Neural-network predictions for materials that may not exist (not calculations).

| Crystal | Space group | Theory | Average volume per atom [A^3/atom] |
|---|---|---|---|
| C18H13Br2Cl | C2, monoclinic | ML-r2SCAN+rVV10 | 11.3 |
| CuBe2AlSe4 | I-42m, tetragonal | ML-DFT-r2SCAN | 19.3 |
| ZrGeMoS7 | Pmma, orthorhombic | ML-r2SCAN+rVV10 | 21.3 |
| Ti5S4Ga | R3m, rhombohedral | ML-DFT-r2SCAN | 15.6 |
| ZrCr2Al5 | I4/mmm, tetragonal | ML-DFT-r2SCAN | 16.0 |
| RbSrMgAsP | Cmc21, orthorhombic | ML-r2SCAN+rVV10 | 28.7 |
| Ca2LaSi3Pd6 | P-3m1 | ML-DFT-r2SCAN | 19.1 |
| VMn2Ru | Cmcm, orthorhombic | ML-DFT-r2SCAN | 13.5 |
| Zr2RuAuN | Pmm2 | ML-DFT-r2SCAN | 15.8 |
| Rh3CuGa | Cmcm, orthorhombic | ML-DFT-r2SCAN | 13.3 |
| Sc2CoSb3 | P-1, triclinic | ML-r2SCAN+rVV10 | 22.4 |
| RbKLiBr3 | Cmcm, orthorhombic | ML-r2SCAN+rVV10 | 32.2 |
| CaTaNbCuF14 | P-1, triclinic | ML-DFT-r2SCAN | 14.3 |
| Ta2TiAlN | P4/mmm, tetragonal | ML-DFT-r2SCAN | 14.5 |
| La2Rh4TmSn3 | P-4m2, tetragonal | ML-DFT-r2SCAN | 22.3 |
| SrLa3P4 | Pmc21, orthorhombic | ML-r2SCAN+rVV10 | 27.3 |